| Crystal | Symmetry | Theory | Predicted E$_{g}$ [eV] |
|---|---|---|---|
| GdNaSb$_{2}$O$_{7}$ | #5 | ML-HSE06 hybrid DFT | 4.1 |
| Gd2NH3 | I-42d | ML-HSE06 hybrid DFT | 2.4 |
| AuMn$_{2}$O$_{6}$ | #112 | ML-HSE06 hybrid DFT | 0.6 |
| NaGeSiN$_{3}$ | #9 | ML-HSE06 hybrid DFT | 4.8 |